1. amorphous SiO₂/HfO₂ stack with an oxide layer whose cations are 75% terbium and 25% tin: ML-DFT-r2SCAN (remark: a learned potential made the glass; this method failed a lab check; the HfO2 is largely crystalline) Vth shift -0.333 V
2. orthorhombic BaPd₅Ga₂ in No. 71: ML-DFT-r2SCAN plasma frequency 4.05 eV
3. non-crystalline calcium zinc aluminum oxide (Zn/(Ca+Zn+Al) = 0.33, Al/(Ca+Zn+Al) = 0.17): ML-r2SCAN+rVV10 (remark: a learned potential made the glass) elastic modulus (E) 80 GPa
4. monoclinic LaH(CN₂) in No. 11: ML-HSE06+D3 formation enthalpy -0.89 eV/atom
5. tetragonal SrClAt in No. 128: ML-r2SCAN+rVV10 conduction-band effective mass 0.37 m_e
6. La2Zn3In4Bi in Pmmn: ML-DFT-r2SCAN formation enthalpy -0.44 eV/atom
7. H in Cu at 900 K: ML-DFT-r2SCAN ΔG_seg at grain boundaries -0.19 eV
8. monoclinic CoGaTeO₆ in No. 15, (010) surface plane, from the bulk band edges: ML-r2SCAN+U IP 7.65 eV